- CdHg3Se8 (C2/m), (11-2) surface: ML-r²SCAN+rVV10 surface energy σ 0.37 J m⁻²
- CoPt2(1 0 1) slab (I4/mmm, #139): ML-r²SCAN+rVV10 surface energy σ 2.41 J m⁻²
- Rh3Si2(10-12) slab (P-3m1, #164): ML-r2SCAN meta-GGA surface energy σ 2.01 J m⁻²
- Ta4Ti2HSe4S7(10-10) slab (P-62m, #189): ML-r²SCAN+rVV10 surface energy σ 0.94 J m⁻²